InSb0.875P0.125/MgTe interface on In0.125Al0.875Sb(110) by ML-HSE06+SOC (remark: this method failed a lab check) => conduction band step from InP0.125Sb0.875 to MgTe 1.24 eV
Mg0.3125Zn0.6875Se/In0.5Ga0.5As0.6875P0.3125 interface on Si0.34375Ge0.65625(001) by ML-HSE06+SOC (remark: this method failed a lab check) => conduction band step from Zn0.6875Mg0.3125Se to In0.5Ga0.5As0.6875P0.3125 -0.35 eV
InP0.9375As0.0625/Al0.0625Ga0.9375As0.0625Sb0.9375 interface on InP(001) by ML-HSE06+SOC (remark: this method failed a lab check) => conduction band step from InAs0.0625P0.9375 to Al0.0625Ga0.9375As0.0625Sb0.9375 0.56 eV
Ga0.8125Al0.1875As/AlSb0.875P0.125 interface on GaSb(001) by ML-HSE06+SOC (remark: this method failed a lab check) => conduction band step from Al0.1875Ga0.8125As to AlP0.125Sb0.875 0.94 eV